Machine-learning estimates (not first-principles results)

Q: What does ML-r²SCAN+rVV10 with HSE06 band edges give for substitutional Al on the Sr site in BaSrBiF (barium strontium bismuth fluoride) (P4/nmm) (remark: further charges may be stable)?
A: The transition level above valence band (+1/0) is 0.97 eV.